{"compound": "a-LaSeS (atomic ratio La:Se:S = 22:66:12)", "method": "ML-r2SCAN+rVV10", "remark": "a learned potential made the glass", "mean coordination number (MCN)": 4}
{"compound": "amorphous FeB alloy (atomic ratio Fe:B = 96:4)", "method": "ML-DFT (r2SCAN)", "remark": "a learned potential made the glass", "mean coordination number (MCN)": 13}
{"compound": "amorphous Hf62N26C12 at 2.552 g/cm³", "method": "ML-r2SCAN+rVV10", "remark": "a learned potential made the glass; the potential biases the coordination", "mean coordination number (MCN)": 7}
{"compound": "a-NaN (atomic ratio Na:N = 93:7, mass density 2.257 g cm⁻³)", "method": "ML-r2SCAN+rVV10", "remark": "a learned potential made the glass; the potential biases the coordination", "mean coordination number (MCN)": 7}